ML-HSE06 with spin–orbit coupling predicts that the In0.1875Ga0.8125As0.625Sb0.375/ZnxCd1−xSe (x = 0.0625) heterojunction (substrate: InP(001)) has a predicted first layer's gap of 0.57 eV.
ML-HSE06 with spin–orbit coupling predicts that the Al0.75Ga0.25As0.1875Sb0.8125/InAs0.25P0.625Sb0.125 heterojunction (substrate: InAs(110)) has a predicted first layer's gap of 1.40 eV.